SiInON glass (32.6 at.% Si, 2.8 at.% In, 54.9 at.% O and 9.7 at.% N) was studied in ML-r2SCAN meta-GGA (remark: a learned potential made the glass), where its static dielectric constant ε_0 equals 5.14.
Se-W-Te glass (33 at.% W and 16 at.% Te, balance Se) was studied in ML-r2SCAN meta-GGA (remark: a learned potential made the glass), where its static dielectric constant ε_0 equals 14.6.
SiCaON glass (28.8 at.% Si, 15.5 at.% Ca, 21.2 at.% O and 34.6 at.% N) was studied in ML-r2SCAN meta-GGA (remark: a learned potential made the glass), where its static dielectric constant ε_0 equals 10.5.
Within ML-r2SCAN meta-GGA, tin zinc tungsten indium oxide glass (Zn/(Sn+Zn+W+In) = 0.22, W/(Sn+Zn+W+In) = 0.13, In/(Sn+Zn+W+In) = 0.12) (remark: a learned potential made the glass) is found to have a static dielectric constant ε_0 of 15.1.